Surrogate-model predictions for real and hypothetical materials (not calculations)

Ca2PdO4 (Pbam), Cr on Pd's site by ML-HSE (remark: further charges may be stable) -> transition level above valence band (+1/0) 0.4 eV
ordered In0.25Al0.75P (P-43m), Si-for-Al substitution by ML-DD-RSH-CAM (remark: further charges may be stable) -> transition level above valence band (+1/0) 2.5 eV
ZnGeO3 (C2/m), H in an interstitial position by ML-HSE (remark: further charges may be stable) -> transition level above valence band (+1/0) 3.9 eV
Ca5Ag2N4 (P4/ncc), N on Ag's site by ML-r2SCAN with HSE06 band edges (remark: further charges may be stable) -> transition level above valence band (+1/0) 0.8 eV